Estimates from a network trained on simulations for materials that may not exist

Within ML-r²SCAN+rVV10, CaMgTeSe (space group P63mc, No. 186) is found to have an effective hole mass of 0.73 mₑ. Within ML-HSE06 with spin-orbit coupling where it matters, averaged at 300 K, over all directions, Ca2Mg3CdNiS7 (space group P1, No. 1) (carriers: holes) is found to have an average hole effective mass (HSE06) of 2.95 mₑ. Si20H30Li2N2O12 (space group P-1, No. 2) was studied in ML-r²SCAN+rVV10, where its effective hole mass equals 4.4 mₑ. Within ML-r²SCAN+rVV10, CsK2LaCl6 (space group R3, No. 146) is found to have an effective hole mass of 20.0 mₑ.